Estimated by a model fitted to DFT

At the ML-predicted r2SCAN+rVV10 level, Pnma Pt₃Ge₂(100) on a P2/c yttrium tantalate (010) substrate (remark: this method failed a lab check: work of separation) shows a work of separation of 0.87 J/m². According to ML-predicted r2SCAN+rVV10, thallium(0001) on lanthanum oxyorthosilicate (1̄01) (remark: this method failed a lab check: a work of adhesion's change between two substrates) has a work of separation of 0.48 J/m². According to ML-predicted r2SCAN+rVV10, Fm3̄m yttrium monoselenide (100) on a R3̄m B₁₃C₂(0001) substrate has a work of separation of 2.22 J/m². At the ML-predicted r2SCAN+rVV10 level, Pm3̄m TbHg(110) on a P6₃/mmc zirconium(101̄1) substrate shows a work of separation of 2.74 J/m².